Surrogate-model predictions

Calculations on P63/mmc WB2(0001) on Pmmn RuB2(100) with surrogate r2SCAN+rVV10 yield a work of separation of 5.23 J/m².
Calculations on rhombohedral As(0001) on a β-BeO2H2(001) substrate with surrogate r2SCAN+rVV10 (remark: this method failed a lab check: work of separation) yield a work of separation of 0.23 J/m².
Calculations on bct In(110) on a matlockite-type CaHBr(001) substrate with surrogate r2SCAN+rVV10 (remark: this method failed a lab check: work of separation) yield a work of separation of 0.22 J/m².
With surrogate r2SCAN+rVV10, we obtain for cubic SrTiO3(100) on a hexagonal MgTe(11-20) substrate a work of separation of 0.81 J/m².
With surrogate r2SCAN+rVV10, we obtain for hexagonal CuS(0001) on a cubic Na2S(110) substrate (remark: this method failed a lab check: work of separation) a work of separation of 0.79 J/m².
With surrogate r2SCAN+rVV10, we obtain for trigonal Li2ZrF6(10-10) on a tetragonal Sr4As2O(001) substrate a work of separation of 0.74 J/m².
Calculations on Pnma ZrGe(001) on Im-3m V(110) with surrogate r2SCAN+rVV10 yield a work of separation of 3.53 J/m².
Calculations on cubic CoSi2(110) on an orthorhombic ScSi(111) substrate with surrogate r2SCAN+rVV10 yield a work of separation of 2.77 J/m².
Calculations on R-3m PdCoO2(0001) on Pm-3m ScAl3(111) with surrogate r2SCAN+rVV10 yield a work of separation of 5.69 J/m².
Calculations on CsCl-type HoRh(111) on a hexagonal WN(10-12) substrate with surrogate r2SCAN+rVV10 yield a work of separation of 4.16 J/m².
Calculations on β-Mn-type Mo3Al2C(100) on an InSe(0001) (P63/mmc) substrate with surrogate r2SCAN+rVV10 (remark: this method failed a lab check: work of separation) yield a work of separation of 0.94 J/m².
With surrogate r2SCAN+rVV10, we obtain for orthorhombic Cu2GeTe3(101) on a vacancy-ordered double perovskite Cs2ZrCl6(111) substrate (remark: this method failed a lab check: work of separation) a work of separation of 0.27 J/m².